The following values are all machine-learning estimates of the named functional's results, rather than calculations or measurements. Some random noise has been added.

In the estimated HSE06 description of the Zr-C pair (Zr_Hf–C_i) in HfO2 (hafnium oxide) (No. 29), the Eb (energy released on pairing) for neutral defects is about 0.6 eV.
This section concerns the Pt(001)/Pd2Si(11-21) interface with 7.5e14 atoms/cm² of H (remark: this method has passed no lab check, and failed one on pairs that react), whose relaxed separation energy per unit area in estimated r2SCAN+rVV10 is 3.1 J m-2.
The short answer is that the estimated r2SCAN dopant segregation energy (positive if the dopant prefers the semiconductor interior to every interface site) for an interstitial vanadium atom at the Ge(111) face beneath a layer of TiGe2 (remark: an idealized interface) is -3.1 eV.
The estimated HSE06 result for the binding energy (neutral defects, > 0 is attractive) of the Bi-O pair (Bi$_\text{O}$–O$_\text{i}$) in α-quartz GeO$_2$ is about 2.6 eV.
For the CuZn(110)/ZrN(001) boundary decorated with S at 0.38 monolayer coverage (remark: not checked against measurements), the estimated r2SCAN relaxed interfacial work of separation is 1.03 J m-2.
Modelling the Fe<sub>i</sub>-Na<sub>i</sub> associate in zinc-blende SiGe (an ordered alloy) with estimated HSE06, one finds that the E<sub>bind</sub> for neutral pair from neutral constituents (> 0 is attractive) is 0.7 eV.
Note on H at an interstitial site at the interface of Si(111) with an overlayer of Hf3Si2 (remark: an idealized interface): interfacial dopant segregation energy with estimated r2SCAN is -1.9 eV.
Evaluating the binding energy (positive if they attract) (between neutral defects) for Cu on Ge's site next to Se on Ge's site in diamond-cubic Ge (Fd-3m) with estimated HSE06 gives 1.7 eV.
System: Al3Sc(111) deposited over P at 3.0 atoms per nm² on WSi-terminated W5Si3(110) (remark: this method has passed no lab check, and failed one on pairs that react); functional: estimated r2SCAN+rVV10; work of separation: about 2.7 J m-2.
For reference, the estimated HSE06 binding energy of the added interstitial for an extra Pt atom between lattice sites added to a monovacancy with three Sn substituted in its first shell in diamond-cubic Ge (Fd-3m) (remark: all defects neutral) is 2.7 eV.
